crystal & symmetry & theory & result \\
\hline
ZrCoPdRh & F-43m & ML-r2SCAN & plasma frequency 3.71 eV \\
R-3m B6O(0001) on Fm-3m Mg2Sn(110) & - & ML-r2SCAN+rVV10 with HSE06 band edges & valence band step from Mg$_2$Sn to B$_6$O -2.39 eV \\